{"compound": "NaYZrS4", "space_group": "P2/m", "method": "ML-HSE06", "high-frequency dielectric constant ε∞": 5.37}
{"compound": "KEr3AlV3Mo2O17", "space_group": "C2/c", "method": "ML-r²SCAN", "high-frequency dielectric constant ε∞": 6.49}
{"compound": "BaAl2SiO3N2", "space_group": "P2_12_12_1", "method": "ML-r2SCANh", "high-frequency dielectric constant ε∞": 3.33}
{"compound": "ScHS", "space_group": "P622", "method": "ML-HSE06", "high-frequency dielectric constant ε∞": 8.5}
{"compound": "Ba2Ra3As4", "space_group": "P2_1/c", "method": "ML-r²SCAN", "high-frequency dielectric constant ε∞": 8.8}
{"compound": "PuNGe2O7", "space_group": "C2", "method": "ML-HSE06", "high-frequency dielectric constant ε∞": 3.41}
{"compound": "CoAsTe", "space_group": "P2_13", "method": "ML-HSE06", "high-frequency dielectric constant ε∞": 20.8}
{"compound": "CsSr2PaO5", "space_group": "Immm", "method": "ML-r2SCAN+U and HSE06", "high-frequency dielectric constant ε∞": 3.39}
{"compound": "ZnMoO4 (zinc molybdenum oxide)", "space_group": "I-4", "method": "ML-r²SCAN", "clamped-ion permittivity ε∞ computed with the r2SCAN functional": 2.54}
{"compound": "HgReCl6", "space_group": "P3_112", "method": "ML-HSE06", "high-frequency dielectric constant ε∞": 3.91}
{"compound": "Cu4MgO3", "space_group": "P2", "method": "ML-r²SCAN", "high-frequency dielectric constant ε∞": 7.56}
{"compound": "K2GaF5", "space_group": "Cmcm", "method": "ML-r²SCAN", "high-frequency dielectric constant ε∞": 1.95}
{"compound": "C16H30CrO4P2", "space_group": "P-1", "method": "ML-HSE06", "high-frequency dielectric constant ε∞": 2.61}
{"compound": "KTa3O8", "space_group": "P2_1/m", "method": "ML-r²SCAN", "clamped-ion permittivity ε∞ computed with the r2SCAN functional": 3.92}
{"compound": "MgSnSe3", "space_group": "R-3", "method": "ML-HSE06", "high-frequency dielectric constant ε∞": 7.80}
{"compound": "Cs3La2(BO3)3", "space_group": "Amm2", "method": "ML-HSE06", "high-frequency dielectric constant ε∞": 2.99}